Surrogate-model predictions

## W₂C (010)/LaRu₂ (111) junction
ML-r²SCAN+rVV10 results
work of separation: 3.91 J/m²

## Cd (0001)/TiH₂ (101) junction
ML-r²SCAN+rVV10 results
work of separation: 1.2 J/m²

## I41md TaAs(101) on Fm-3m Li2S(111)
ML-r²SCAN+rVV10 results
remark: this method failed a lab check: work of separation
work of separation: 0.4 J/m²

## NiSi₂ (111)/TiSb₂ (112) junction
ML-r²SCAN+rVV10 results
work of separation: 1.52 J/m²

## Sr₂Nb₂O₇ (010)/YSF (10-10) junction
ML-r²SCAN+rVV10 results
work of separation: 0.5 J/m²

## CaTi₂O₄ (001)/ThIr₅ (11-21) junction
ML-r²SCAN+rVV10 results
work of separation: 2.75 J/m²

## P-62m TaN(10-10) on Immm Li2PdO2(011)
ML-r²SCAN+rVV10 results
remark: this method failed a lab check: work of separation
work of separation: 3.14 J/m²

## P3121 GeO2(01-11) on Pn-3m Ag2O(100)
ML-r²SCAN+rVV10 results
work of separation: 1.6 J/m²

## Pna21 ZnGeN2(100) on C2/m HgCdO2(100)
ML-r²SCAN+rVV10 results
work of separation: 1.38 J/m²

## Ir (111)/Sr₂Si (010) junction
ML-r²SCAN+rVV10 results
remark: this method failed a lab check: work of separation
work of separation: 3.37 J/m²

## SrSn (001)/ScS (100) junction
ML-r²SCAN+rVV10 results
work of separation: 0.69 J/m²

## MgSe₂ (100)/SrMg₂Sb₂ (10-11) junction
ML-r²SCAN+rVV10 results
work of separation: 0.56 J/m²

## Ta (110)/AlN (11-20) junction
ML-r²SCAN+rVV10 results
remark: this method failed a lab check: work of separation
work of separation: 2.55 J/m²

## Mo₂C (010)/KLaTe₂ (0001) junction
ML-r²SCAN+rVV10 results
remark: this method failed a lab check: work of separation
work of separation: 0.39 J/m²

## R3m NiS(02-21) on P63/mmc Ti2GaC(0001)
ML-r²SCAN+rVV10 results
work of separation: 4.42 J/m²

## MoN (10−11) (δ-MoN structure)/Zr (0001) interface
ML-r²SCAN+rVV10 results
remark: this method has passed no lab check, and failed one on pairs that react
work of separation: 4.5 J/m²

## Co-terminated CoSi (111) (FeSi structure)/Y (0001) interface
ML-r²SCAN+rVV10 results
remark: this method has passed no lab check, and failed one on pairs that react
work of separation: 3.6 J/m²

## LaCuO₃ (11-20)/SrRuO₃ (100) junction
ML-r²SCAN+rVV10 results
work of separation: 3.29 J/m²

## CoAl (110)/PbClF (001) junction
ML-r²SCAN+rVV10 results
remark: this method failed a lab check: work of separation
work of separation: 0.52 J/m²

## I4/mcm CuAl2(211) on Fm-3m Ir(110)
ML-r²SCAN+rVV10 results
work of separation: 5.47 J/m²

## HfB₂ (11-20)/SrSiO₃ (11-1) junction
ML-r²SCAN+rVV10 results
remark: this method failed a lab check: work of separation
work of separation: 1.24 J/m²

## SrBiO₃ (10-1)/InP (110) junction
ML-r²SCAN+rVV10 results
work of separation: 1.99 J/m²

## Cmcm TiSi2(001) on I4/mmm Li2CN2(100)
ML-r²SCAN+rVV10 results
remark: this method failed a lab check: work of separation
work of separation: 0.44 J/m²

## I4/mmm Ba2ZrO4(001) on I4/mmm Ba2PbO4(001)
ML-r²SCAN+rVV10 results
work of separation: 1.58 J/m²

## Ni₂Si (100)/BaNiF₆ (10-10) junction
ML-r²SCAN+rVV10 results
remark: this method failed a lab check: work of separation
work of separation: 1.87 J/m²

## Ti₂O (0001)/LuMg (111) junction
ML-r²SCAN+rVV10 results
work of separation: 3.25 J/m²

## ferroelectric orthorhombic HfO₂ (100)/BAs (110) junction
ML-r²SCAN+rVV10 results
work of separation: 0.98 J/m²

## Ho (10-10)/YZn (110) junction
ML-r²SCAN+rVV10 results
work of separation: 2.21 J/m²

## Pm-3m TbMg(110) on Pnma YFeO3(110)
ML-r²SCAN+rVV10 results
remark: this method failed a lab check: work of separation
work of separation: 2.78 J/m²

## P21/m TaS3(10-1) on Pnma TiSi(110)
ML-r²SCAN+rVV10 results
work of separation: 0.94 J/m²

## LaCuOSe (101)/BiCuS₂ (001) junction
ML-r²SCAN+rVV10 results
work of separation: 0.7 J/m²

## YPd₃ (111)/TiTe₂ (0001) junction
ML-r²SCAN+rVV10 results
work of separation: 1.48 J/m²